amorphous Al–Si–Hf–Ti–O (16.6 at.% Al, 11.6 at.% Si, 5.1 at.% Hf, 2.9 at.% Ti and 63.9 at.% O) by ML-DFT (r2SCAN) (remark: a learned potential made the glass) -> static dielectric constant 8.4